Estimates, from a fitted model

# ML-estimated E_g [eV]; ML-estimated bulk modulus B [GPa]; ML-estimated formation enthalpy [eV/at.]; ML-estimated Debye temperature Θ_D [kelvin]
Be₀.₀₈In₀.₉₂Te₀.₀₆As₀.₉₄: 0.60, 60, -0.28, 240
AgS₇Si₂Ta: 1.84, 33.4, -0.80, 240
AsBrF₆O₂: 4.22, 12.3, -1.42, 190
AsClCu₆S₅: 1.55, 67, -0.30, 280
Er₂HfIn₄S₁₁: 1.56, 68, -1.35, 270
CdFKO₃Sn: 3.81, 84, -1.99, 330
Bi₃.₆GeSb₀.₄Te₇: 0.21, 36.8, -0.19, 160
MoSe₀.₀₉S₁.₉₁: 1.84, 55, -0.97, 310
K₁.₈Cs₀.₂NiS₂: 1.70, 23.7, -1.02, 220
K3NdGe1.5Si4.5O15: 6.07, 72, -2.91, 490
Br₃CoO₂: 2.09, 19.9, -0.48, 190
NaBr₀.₇F₀.₃ (space group Fm-3m): 7.15, 26.2, -2.14, 260
SnAsHS4: 2.30, 15.0, -0.30, 190
Ca₂SiTe₄: 1.42, 30.1, -1.09, 180
AsCuS₃Tl: 1.54, 31.9, -0.26, 190
Cl5P: 3.66, 7.5, -0.75, 160
LiIn₂TlS₃.₇₅Se₀.₂₅: 2.38, 35.7, -0.84, 220
Eu2NiCoSe4: 0.94, 46.6, -1.25, 200
Sr₀.₉₃Ge₀.₀₇S: 3.72, 56, -2.30, 320
Cd0.76Sn0.24S: 1.90, 53, -0.63, 240
Cs₂K₀.₂₅Rb₀.₇₅YF₆: 9.54, 29.5, -3.57, 220
CaN₂SrZn: 1.89, 80, -0.74, 390
Zn₀.₅Ba₀.₅BiIO₂: 3.06, 36.0, -1.62, 180
AgInS₅Zn₃: 2.53, 63, -0.81, 270
GeIn₂PbSe₆: 1.64, 31.4, -0.51, 170
SrK₀.₈₅Rb₀.₁₅Sc₃S₆: 2.27, 57, -2.15, 330
CdMnSe₂: 2.44, 51, -0.76, 190
Ti0.9Y0.1O2: 3.22, 180, -3.33, 620
KMo₂Nb₃O₁₂: 1.87, 108, -2.54, 420
Cs₃Sb₁.₉Bi₀.₁Cl₉: 2.89, 13.5, -1.59, 150
Br₄CoK₂ (space group P4/mmm): 3.28, 13.9, -1.47, 150
RbS₄SmSn: 2.54, 25.9, -1.45, 200